Neural-network predictions for real and hypothetical materials.

[ML-r2SCAN] As₂O₇Pt₂ in Fd-3m, No. 227: mh* = 1.72 m₀
[ML-HSE06 with spin-orbit coupling where it matters, averaged at 300 K, over all directions] Ag₃Ga₅S₆Te₃ in I4₁/a, No. 88: avg. mh* at the HSE06 level = 1.45 m₀
[ML-r2SCAN] O₈Ra₂Se₃ in P-1, No. 2: mh* = 10.0 m₀
[ML-r²SCAN+rVV10] F₃H₂ILa₂ in P3m1, No. 156: mh* = 2.11 m₀
[ML-r²SCAN+rVV10] Be₃Mn₁₀O₂₄Pb in P-3m1, No. 164: mh* = 5.5 m₀
[ML-r²SCAN+U] Cu₂LiNaO₄ in Cm, No. 8: mh* = 4.1 m₀
[ML-r²SCAN+rVV10] C₅H₃CdB₅O₂ in P2₁/c, No. 14: mh* = 1.63 m₀
[ML-r²SCAN+rVV10] CaCl₄Pb in P2/m, No. 10: mh* = 1.36 m₀
[ML-r2SCAN] Ba₄Na₂O₂₄Sb₂Sn₇ in P-1, No. 2: mh* = 6.6 m₀
[ML-r²SCAN+rVV10] C₂₀H₁₆N₄Te₄ in P-1, No. 2: mh* = 2.24 m₀
[ML-r2SCAN] Cs₂F₄Sn in Pnma, No. 62: mh* = 4.3 m₀
[ML-r2SCAN] BaCuI₇Ru in P-1, No. 2: mh* = 2.67 m₀
[ML-r²SCAN+rVV10] Hg₂Se₄Zr in R32, No. 155: mh* = 0.79 m₀
[ML-r²SCAN+rVV10] S₃SbY in P2₁/m, No. 11: mh* = 0.73 m₀
[ML-r2SCAN] Sr7CrSn8F48 in I4/mmm: mh* = 31.4 m₀
[ML-r²SCAN+rVV10] Ge₅H₆O₄ in P3, No. 143: mh* = 1.79 m₀
[ML-r2SCAN] Ac₂Cl₅Gd₃H₁₀O₁₀ in Cmc2₁, No. 36: mh* = 5.7 m₀
[ML-r²SCAN+rVV10] MnH₁₄C₈SF₃ in P-1, No. 2: mh* = 17.4 m₀
[ML-r²SCAN+U] Cu₃Nb₂O₁₁Ra₃ in P-1, No. 2: mh* = 3.7 m₀
[ML-r²SCAN+rVV10] Cl₄CuF₄Li₄Pd in P1, No. 1: mh* = 6.8 m₀
[ML-r²SCAN+rVV10] KNaSe₂ in P-42₁m, No. 113: mh* = 2.41 m₀
[ML-r2SCAN] AgCrSe₄Sn in Imma, No. 74: mh* = 0.81 m₀
[ML-r2SCAN] KLiBi2C4O12 in R-3: mh* = 5.0 m₀
[ML-r²SCAN+rVV10] AlGaNa₂Se₃Te in Fddd, No. 70: mh* = 0.87 m₀
[ML-r2SCAN] CuGaNbRh in F-43m, No. 216: mh* = 1.01 m₀
[ML-r²SCAN+rVV10] Br₄Cl₂Rb₂Th in C2/m, No. 12: mh* = 2.13 m₀
[ML-r2SCAN] BaO₄Se in Cmcm, No. 63: mh* = 4.6 m₀
[ML-r2SCAN] Mg₂Se₄Zr in Fdd2, No. 43: mh* = 0.83 m₀
[ML-r²SCAN+rVV10] C₁₇H₁₅FO₄ in P1, No. 1: mh* = 11.3 m₀
[ML-r²SCAN+rVV10] GeK₄S₆Si in Cm, No. 8: mh* = 3.9 m₀
[ML-r2SCAN] C₁₃H₁₄O₆ in P-1, No. 2: mh* = 9.4 m₀
[ML-HSE06 with spin-orbit coupling where it matters, averaged at 300 K, over all directions] SrBe3TeSe3 in Pmn21, carriers: holes: avg. mh* at the HSE06 level = 0.58 m₀